Learned estimates of DFT results for known or invented materials (not simulated directly)

When Y2Hf4O11 (C2/c) is calculated with ML-DFT (r2SCAN), the modulus of rigidity is 77 GPa.